Estimates for ideal, clean interfaces

compound, functional, remark, work of separation [J/m²]
Im-3m Mo(100) on P6/mmm NdGa2(10-11), ML-estimated r2SCAN+rVV10, -, 3.56
RuO₂(110) with an Y₄C₅(110) overlayer, ML-estimated r2SCAN+rVV10, -, 2.97
tetragonal MoO₂(100) with a Ti₃B₄(001) overlayer, ML-estimated r2SCAN+rVV10, -, 2.8
Ta(110) on top of baddeleyite-structured ZrO₂(111), ML-estimated r2SCAN+rVV10, this method failed a lab check: a work of adhesion's change between two substrates, 2.31